crystal & theory & remark & interfacial work of adhesion (bounded above by 2γ of the metal) [J m-2] \\
\hline
Pt(001)/TaN-terminated ε-TaN-type TaN(11−21) stack & ML-r2SCAN+rVV10 & this method failed a lab check & 4.18 \\
TiN(001)/Al2SiO5(101) stack & ML-r2SCAN+rVV10 & this method failed a lab check & 0.92 \\
K(110)/Ta-terminated ε-TaN-type TaN(0001) stack & ML-r2SCAN+rVV10 & this method failed a lab check & 0.266 \\
Ta(110)/Li3PO4(010) stack & ML-r2SCAN+rVV10 & this method failed a lab check & 0.75 \\
Sn(100) on In2O3(0001) (corundum structure) & ML-r2SCAN+rVV10 & this method failed a lab check & 1.03 \\
Zn(0001)/Sr-terminated SrSnO3(010) stack & ML-r2SCAN+rVV10 & this method failed a lab check & 0.74 \\
Ag(111)/NiSi(011) stack & ML-r2SCAN+rVV10 & this method failed a lab check & 2.24 \\
Y(0001)/tungsten carbide-type TaN(10−10) stack & ML-r2SCAN+rVV10 & this method failed a lab check & 2.38 \\